Surrogate-model predictions for possibly hypothetical materials (not simulated directly)

formula & symmetry & theory & result \\
\hline
Ni$_{3}$Si$_{2}$O$_{7}$ & Ima2, no. 46 & ML-r²SCAN & high-frequency dielectric constant 3.54 \\
ScCuS$_{2}$ & Pnma, no. 62 & ML-HSE06 & high-frequency dielectric constant 7.43 \\
Sr3Al2S6 & C2/c & ML-HSE06 & high-frequency dielectric constant 4.24 \\
Cd3Pt(H2PO3)8·4H2O & P1 & ML-r2SCAN and r2SCAN+rVV10 & high-frequency dielectric constant 2.63 \\
AgCdInS3 & Cm & ML-r²SCAN & high-frequency dielectric constant ε$_{∞}$ (r2SCAN) 6.36 \\
Sr$_{2}$InAlS$_{5}$ & Cmc2$_{1}$, no. 36 & ML-r²SCAN & high-frequency dielectric constant ε$_{∞}$ (r2SCAN) 5.27 \\
Mg$_{3}$N$_{2}$ & C2/m, no. 12 & ML-HSE06 & high-frequency dielectric constant 4.74 \\
Cs2 H9 Mn1 & Pcca, #54 & ML-r²SCAN & high-frequency dielectric constant ε$_{∞}$ (r2SCAN) 2.76 \\
Sr2GeO4 & R3 & ML-HSEsol & high-frequency dielectric constant 2.91 \\
KO$_{2}$ & Pnnm, no. 58 & ML-r2SCAN and HSE06 & high-frequency dielectric constant 2.13 \\
K5TaS5 & C2/c & ML-HSE06 & high-frequency dielectric constant 3.27 \\
Tl3NbSe4 & I-43m & ML-r²SCAN & high-frequency dielectric constant ε$_{∞}$ (r2SCAN) 7.53 \\
Ba3SiO5 & I4/mcm & ML-r²SCAN & high-frequency dielectric constant ε$_{∞}$ (r2SCAN) 3.55 \\
Sr3IrO6 & R-3 & ML-HSE06 & high-frequency dielectric constant 4.17 \\
Na$_{2}$MnP$_{2}$O$_{7}$ & P2$_{1}$/c, no. 14 & ML-r2SCAN+U and HSE06 & high-frequency dielectric constant 2.47 \\
Ba$_{2}$CuUO$_{6}$ & C2/c, no. 15 & ML-HSE06 & high-frequency dielectric constant 4.27 \\